Estimates, from a fitted model

For each compound: ML-estimated linear thermal expansion coefficient [ppm/K]; ML-estimated Debye temperature [K]
Co3Ga2Si6O18, 8.1 584
TmBiO3, 10.1 289
I41/amd Y0.778Lu0.219Yb0.003V0.89As0.11O4, 4.6 453
Li3Fe2SbS6, 15.5 285
Zr2TeLi, 11.5 282
P41212 La2Fe5H21, 18.4 481
BaGa2SiTe6, 13.8 171
Ca3Tb6Hf6GeO22, 8.2 433
CeZrGe2F15, 13.6 301
Br3Eu, 23.7 149
Na6TeO6, 24.8 425
NaAlS2, 18.1 315
Ti2ErC, 7.7 396
VSbO5, 6.3 404
Cmmm As(NbB)2, 7.3 579
Lu2Ti0.2Sn1.8O7, 8.6 474